Im-3m Nb(110) on F-43m CuBr(110) | ML-r2SCAN+rVV10 with HSE06 band edges (remark: this method failed a lab check) | barrier height Φ_Bn 0.9 eV